Values estimated by a neural network for real and hypothetical materials (not calculations).

formula & space group & functional & electron Frohlich coupling \\
\hline
Ag$_4$Cd$_4$Nd$_3$LaS$_9$O$_3$ & I$\bar{4}$m2 & ML-r2SCAN+rVV10 and r2SCAN & 1.05 \\
KZn2(GaO3)Br2 & R32 & ML-r2SCAN & 2.48 \\
Tb3NdBi8I4O16 & P-1 & ML-r2SCAN & 1.92 \\
Mo$_2$NiZn$_2$Na$_2$O$_{10}$ & P2 & ML-r2SCAN+U & 4.7 \\
PbC$_{10}$As$_2$H$_8$Br$_2$ & C2/m & ML-r2SCAN+rVV10 and r2SCAN & 2.79 \\
CaTi$_2$O$_5$ (calcium titanium oxide) & C2 & ML-r2SCAN & 3.02 \\
CDA (CsH$_2$AsO$_4$) & P2$_1$ & ML-r2SCAN & 3.8 \\
Mo$_4$In$_2$ClO$_{14}$F & P2/c & ML-r2SCAN & 4.5 \\
NaBaAs & P-6m2 & ML-r2SCAN+rVV10 and r2SCAN & 0.85 \\
Ba$_2$HgF$_6$ (barium mercury fluoride) & Cmce & ML-r2SCAN & 5.2 \\
ZrAlSbO$_6$ & P4$_2$nm & ML-r2SCAN & 2.37 \\
C$_{13}$H$_{12}$N$_4$O & P$\bar{1}$ & ML-r2SCAN & 3.62 \\
CsKS (cesium potassium sulfide) & Pnma & ML-r2SCAN+rVV10 and r2SCAN & 2.46 \\
CuInY$_2$Te$_2$S$_2$ & P$\bar{1}$ & ML-r2SCAN & 1.37 \\
MnSb2Se4 & C2/m & ML-r2SCAN & 0.88 \\
NaTlSe$_2$ (sodium thallium selenide) & R$\bar{3}$m & ML-r2SCAN & 1.06 \\
Ba$_2$Sr$_2$BeO$_5$ (barium strontium beryllium oxide) & Immm & ML-r2SCAN & 3.07 \\
NaHoS$_2$ (sodium holmium sulfide) & P6$_3$/mmc & ML-r2SCAN+rVV10 and r2SCAN & 1.92 \\
H$_3$SbO & Pnma & ML-r2SCAN+rVV10 and r2SCAN & 2.17 \\
CaTiO3 & R3m & ML-r2SCAN & 2.97 \\
Sr2As2O7 & Cmc21 & ML-r2SCAN & 2.83 \\
Ba6CdSn(GaO3)6 & P21/c & ML-r2SCAN & 2.31 \\
ZnCl2 & P42/nmc & ML-r2SCAN+rVV10 and r2SCAN & 1.97 \\
CuYOS & P3m1 & ML-r2SCAN & 1.28 \\
Ca$_2$ZnAs$_2$ (calcium zinc arsenide) & Cmc2$_1$ & ML-r2SCAN+rVV10 and r2SCAN & 0.66 \\
MgBe$_2$H$_6$ (magnesium beryllium hydride) & P2$_1$ & ML-r2SCAN & 1.59 \\
TiCsBO$_4$ & P6$_3$mc & ML-r2SCAN+rVV10 and r2SCAN & 5.0 \\
Sr$_6$CdTiGa$_6$O$_{18}$ & R$\bar{3}$ & ML-r2SCAN & 4.5 \\
ordered CsSr$_{0.25}$Ca$_{0.75}$As & Amm2 & ML-r2SCAN+rVV10 and r2SCAN & 1.39 \\
Na$_8$SiSb$_4$ & Fd$\bar{3}$m & ML-r2SCAN+rVV10 and r2SCAN & 0.73 \\
AgNbO2 & P63/mmc & ML-r2SCAN & 0.241 \\
calcium selenate (CaSeO$_4$) & Pmn2$_1$ & ML-r2SCAN & 2.81 \\